| compound | symmetry | theory | volume-normalized absorption cross section of a small nanosphere in water (400–700 nm) [μm²/μm³] |
|---|---|---|---|
| LaIrPdS₂ | P4/nmm, No. 129 | ML-r2SCAN | 15.3 |
| Ba2Zn4Mn3Bi | P-4m2 | ML-r2SCAN | 18.3 |
| Pd₂Au₂Bi₃ | Cmmm, No. 65 | ML-r2SCAN | 14.9 |
| BaPtMgIn₂ | P4/nmm, No. 129 | ML-r2SCAN | 26.4 |